Calculated results with some random noise added

approximate HSE06 gives the Sc_Hf-Ti_Hf complex in monoclinic HfO2 a binding energy associated with Sc_Hf(-1) + Ti_Hf(-1) → Sc_Hf–Ti_Hf(-2) of -0.19 eV.

approximate HSE06 predicts that the nearest-neighbour configuration of the C_B substitutional defect and the C-on-B substitution in cubic BN has a position of the +1/0 level above the VBM of 4.34 eV.

approximate HSE06 gives a complex of the B-on-C substitution and a vacant C site at nearest-neighbour separation in 4H-SiC a transition level above valence band (+1/0) of 2.38 eV.